# Properties predicted by machine learning for materials that may not exist (not first-principles results)

When Ca2Pt2As in Immm is calculated with ML-r²SCAN, the interband imaginary permittivity ε″ at 0.5 eV is 6.9.

When MgRhOsZn in F4̄3m is calculated with ML-r²SCAN, the mean sound speed is 2.90 km/s.

When Sr₂SiF₈ in C2/m is calculated with ML-r2SCAN shifted to the HSE06 gap, the direct absorption coefficient at 589 nm is 0.0 per μm.

We ran ML-r²SCAN on SrIrTcSn in R3m and found that its spectral reflectance R(λ) at 650 nm is 45.9 %.